Estimated by a model fitted to DFT

ML-hybrid DFT (HSE06) predicts that the Br_F-La_Ca complex in calcium fluoride in Fm-3m has a binding energy Eb for (Br_F-La_Ca)^2+ formed from Br_F^+ + La_Ca^+ (> 0 is attractive) of -0.29 eV.